Q: What does ML-r2SCAN give for Ba4Li4In4Sb3As5 (P-6m2)?
A: The hole mass is 0.34 m_e.

Q: What does ML-r²SCAN+U give for LaCrSeO6 (P-31c, #163)?
A: The hole mass is 7.5 m_e.